Estimates, from a fitted model

For each compound: ML-estimated formation enthalpy [eV/atom]; ML-estimated volume per atom [Å³/atom]; ML-estimated melting point [K]
ErHS2 is -1.55 19.24 1183
BrCr2O10Rb3 is -1.65 17.74 803
NdW2 is 0.14 20.5 2191
Co2Sb is -0.06 14.22 1347
CsMgZnCl5 is -2.01 28.3 707
CsFeS2O8 is -1.78 15.05 1014
Mg2Sb is -0.38 25.0 1176
NdAsSe is -1.63 23.8 1890